Calculated results with some random noise added

approximate r2SCAN run on GaAs in F-43m, vacancy-mediated Y_Ga (V_Ga partner) carrying total charge -3, zinc-blende finished: long-range migration barrier (in all three dimensions) = 2.32 eV
approximate r2SCAN run on ZnTe in F-43m, 0 state of interstitial W atoms, zinc-blende, unpaired electrons: 4 (remark: The search reached its limit of time before it had tried every likely hop, so a lower path is likelier than usual) finished: activation energy for migration (in all three dimensions) = 1.16 eV
approximate r2SCAN run on 4H-SiC, Pt interstitial, q = 0 finished: migration energy (within the (0 0 1) plane) = 1.05 eV
approximate HSE06 run on SnO, -1 state of Br_i, tetragonal (remark: The lowest form's or the saddle's largest moves, in the smaller cell and then in HSE06, add up to over 0.8 Å, so HSE06's value is less sure) finished: long-range migration barrier (within the (0 0 1) plane) = 0.24 eV
approximate r2SCAN run on bixbyite Y2O3, mobile interstitial Si carrying total charge +4 finished: rate-limiting migration barrier (in all three dimensions) = 2.32 eV
approximate r2SCAN run on SnO2, interstitial P carrying total charge +5, rutile (remark: r2SCAN's barrier changed by +0.60 eV from the smaller supercell to the larger, so it may not be converged in the cell's size) finished: activation energy for migration (along [0 0 1]) = 1 eV
approximate r2SCAN run on rock-salt MgO, Hf on interstitial sites with charge +4 (remark: 1 of the search's elastic bands or relaxations gave no result, which could hide a lower path; r2SCAN's barrier changed by +1.18 eV from the smaller supercell to the larger, so it may not be converged in the cell's size; In r2SCAN another form that isn't compact lies up to 0.4 eV below the one that the barrier counts from) finished: diffusion barrier (in all three dimensions) = 3.83 eV
approximate r2SCAN run on In2O3 in Ia-3, interstitial Be atom in the +2 charge state, bixbyite finished: migration energy (in all three dimensions) = 1.29 eV
approximate r2SCAN run on Mo in Im-3m, O on interstitial sites, bcc finished: activation energy for migration (in all three dimensions) = 0.02 eV
approximate r2SCAN run on AlAs in F-43m, Sb_As–V_As pair with charge -1, zinc-blende finished: activation energy for migration (in all three dimensions) = 2.48 eV
approximate HSE06 run on rhombohedral LaAlO3, Co_int carrying total charge 0, unpaired electrons: 1 finished: energy barrier for diffusion (excluding formation) (in all three dimensions) = 0.76 eV
approximate HSE06 run on SiO2 in P3221, vacancy-mediated C diffusion, α-quartz, on O's site, paired with a vacancy of O, charge 0, unpaired electrons: 2 (remark: The r2SCAN search in the smaller supercell gave a path whose top lies 0.2 eV above this path's highest saddle in that same cell) finished: long-range migration barrier (in all three dimensions) = 4.56 eV
approximate r2SCAN run on CoSi2 in Fm-3m, interstitial boron diffusion, fluorite-type (remark: The final single points moved r2SCAN's barrier by -0.30 eV, so it depends on the k-points, or on which electronic state a run finds; In r2SCAN a form with the displaced host atom further from the guest, or the host further rearranged, lies up to 0.7 eV below the lowest compact form) finished: rate-limiting migration barrier (in all three dimensions) = 1.86 eV
approximate r2SCAN run on GeO2 in P42/mnm, interstitial N atoms carrying total charge -1, rutile finished: long-range migration barrier (in all three dimensions) = 2.37 eV